Surrogate-model predictions for real and hypothetical materials (not calculations)

When Sm3Si6AsHN13 (P-1) is calculated with ML-DFT (r2SCAN), the polaronic binding energy of a hole is 177 meV.
When Ba2Ca2O2SSe (P3m1, No. 156) is calculated with ML-DFT (r2SCAN), the polaronic binding energy of a hole is 144 meV.
We ran ML-DFT (r2SCAN) on Na6Li3AlGa2H18 (C2) and found that its polaronic binding energy of a hole is 332 meV.
We ran ML-DFT (r2SCAN) on BeFrH4K (Cmc21, No. 36) and found that its polaronic binding energy of a hole is 284 meV.
We ran ML-DFT (r2SCAN) on ordered GaSb0.125As0.875 (Pmm2, No. 25) and found that its polaronic binding energy of a hole is 4.4 meV.
We ran ML-DFT (r2SCAN) on TaVO5 (P4/n) and found that its polaronic binding energy of a hole is 306 meV.
When Y(OH)3 (P63/m) is calculated with ML-DFT (r2SCAN), the polaronic binding energy of a hole is 298 meV.
When Ba2Li5S6Y (C2/m, No. 12) is calculated with ML-DFT (r2SCAN), the polaronic binding energy of a hole is 106 meV.